Estimates for ideal, clean interfaces

CrB(111) [Cmcm] on an AuSn$_{4}$(001) [Ccce] substrate / surrogate r2SCAN+rVV10 / work per unit area to separate the interface into two free surfaces 1.64 J m⁻²
I4/mmm In(101) on P42/mnm IrO2(101) / surrogate r2SCAN+rVV10 / work per unit area to separate the interface into two free surfaces 2.29 J m⁻²
VNi$_{3}$(001) [I4/mmm] on a SrNbO$_{3}$(010) [Pnma] substrate / surrogate r2SCAN+rVV10 / work per unit area to separate the interface into two free surfaces 3.05 J m⁻²
Rb$_{2}$SnCl$_{6}$(100) [Fm-3m] on a LiF(100) [Fm-3m] substrate / surrogate r2SCAN+rVV10 / work per unit area to separate the interface into two free surfaces 0.15 J m⁻²
R-3m B13C2(01-12) on P63/mmc Ho(10-10) / surrogate r2SCAN+rVV10 / work per unit area to separate the interface into two free surfaces 4.18 J m⁻²
BaSnO$_{3}$(110) [Pm-3m] on a FeSe$_{2}$(101) [Pnnm] substrate / surrogate r2SCAN+rVV10 / work per unit area to separate the interface into two free surfaces 0.98 J m⁻²
Nb$_{2}$GaC(0001) [P6$_{3}$/mmc] on a ScPt$_{3}$(111) [Pm-3m] substrate / surrogate r2SCAN+rVV10 / work per unit area to separate the interface into two free surfaces 4.75 J m⁻²
Ni$_{2}$B(101) [I4/mcm] on a TiN(100) [Fm-3m] substrate / surrogate r2SCAN+rVV10 / work per unit area to separate the interface into two free surfaces 2.33 J m⁻²
TiC(100) [Fm-3m] on a BaTiO$_{3}$(100) [P4mm] substrate / surrogate r2SCAN+rVV10 (remark: this method failed a lab check: work of separation) / work per unit area to separate the interface into two free surfaces 1.42 J m⁻²
VN(100) [Fm-3m] on an Au(111) [Fm-3m] substrate / surrogate r2SCAN+rVV10 / work per unit area to separate the interface into two free surfaces 1.31 J m⁻²
KBiS$_{2}$(10-14) [R-3m] on a LaScO$_{3}$(111) [Pnma] substrate / surrogate r2SCAN+rVV10 / work per unit area to separate the interface into two free surfaces 0.88 J m⁻²
VIr$_{3}$(100) [Pm-3m] on a C(100) [Fd-3m] substrate / surrogate r2SCAN+rVV10 (remark: this method failed a lab check: work of separation) / work per unit area to separate the interface into two free surfaces 6.79 J m⁻²
YP(100) [Fm-3m] on a K$_{2}$Te(110) [Fm-3m] substrate / surrogate r2SCAN+rVV10 (remark: this method failed a lab check: work of separation) / work per unit area to separate the interface into two free surfaces 0.46 J m⁻²
I41/a AgTcO4(001) on Fd-3m C(110) / surrogate r2SCAN+rVV10 / work per unit area to separate the interface into two free surfaces 2.12 J m⁻²
ThN(100) [Fm-3m] on a CdSnP$_{2}$(100) [I-42d] substrate / surrogate r2SCAN+rVV10 (remark: this method failed a lab check: work of separation) / work per unit area to separate the interface into two free surfaces 1.42 J m⁻²
ScPt(111) [Pm-3m] on an In(001) [I4/mmm] substrate / surrogate r2SCAN+rVV10 / work per unit area to separate the interface into two free surfaces 2.39 J m⁻²
Pb(111) deposited on N-terminated Ti$_{3}$AlN(001) / surrogate r2SCAN+rVV10 (remark: this method has passed no lab check, and failed one on pairs that react) / reversible work per unit area to separate the interface into two free surfaces 1.41 J m⁻²
Pd$_{4}$Se(100) [P-42$_{1}$c] on a CaSnO$_{3}$(001) [Pnma] substrate / surrogate r2SCAN+rVV10 (remark: this method failed a lab check: work of separation) / work per unit area to separate the interface into two free surfaces 1.53 J m⁻²
P63/mmc Pm(0001) on P42/mnm IrO2(110) / surrogate r2SCAN+rVV10 / work per unit area to separate the interface into two free surfaces 5.01 J m⁻²
Ir$_{2}$P(110) [Fm-3m] on a NiB(111) [Cmcm] substrate / surrogate r2SCAN+rVV10 / work per unit area to separate the interface into two free surfaces 3.32 J m⁻²
Pm-3m SrMg(110) on Fm-3m CoSi2(110) / surrogate r2SCAN+rVV10 / work per unit area to separate the interface into two free surfaces 2.37 J m⁻²
Ia-3 Tm2O3(110) on P4/nmm LaOF(100) / surrogate r2SCAN+rVV10 / work per unit area to separate the interface into two free surfaces 1.45 J m⁻²
Be(0001) deposited on baddeleyite-type HfO$_{2}$(001) / surrogate r2SCAN+rVV10 (remark: this method failed a lab check: a work of adhesion's change between two substrates) / reversible work per unit area to separate the interface into two free surfaces 1.31 J m⁻²
NbP(103) [I4$_{1}$md] on a Cu$_{3}$Al(001) [Pmmn] substrate / surrogate r2SCAN+rVV10 / work per unit area to separate the interface into two free surfaces 2.34 J m⁻²
CuPd(110) deposited on NiSi(210) / surrogate r2SCAN+rVV10 (remark: this method has passed no lab check, and failed one on pairs that react) / reversible work per unit area to separate the interface into two free surfaces 3.5 J m⁻²
WTe$_{2}$(001) [Pmn2$_{1}$] on a LiAlSi(110) [F-43m] substrate / surrogate r2SCAN+rVV10 (remark: this method failed a lab check: work of separation) / work per unit area to separate the interface into two free surfaces 0.33 J m⁻²
Ibam V6Si5(011) on Cmcm Nb2B3(010) / surrogate r2SCAN+rVV10 / work per unit area to separate the interface into two free surfaces 4.16 J m⁻²
R3m Sb2TeSe2(0001) on R3m MoS2(0001) / surrogate r2SCAN+rVV10 / work per unit area to separate the interface into two free surfaces 0.28 J m⁻²
Ti$_{3}$Al(0001) [P6$_{3}$/mmc] on a Ba$_{3}$Nb$_{2}$O$_{8}$(0001) [R-3m] substrate / surrogate r2SCAN+rVV10 (remark: this method failed a lab check: work of separation) / work per unit area to separate the interface into two free surfaces 1.09 J m⁻²
I4/m Zr5Te4(110) on Ibam SiS2(010) / surrogate r2SCAN+rVV10 (remark: this method failed a lab check: work of separation) / work per unit area to separate the interface into two free surfaces 0.39 J m⁻²
Na$_{2}$Te(110) [Fm-3m] on a Na$_{2}$PtO$_{2}$(011) [Immm] substrate / surrogate r2SCAN+rVV10 / work per unit area to separate the interface into two free surfaces 0.62 J m⁻²
P63/mmc Os(0001) on Fm-3m NaI(100) / surrogate r2SCAN+rVV10 (remark: this method failed a lab check: work of separation) / work per unit area to separate the interface into two free surfaces 0.54 J m⁻²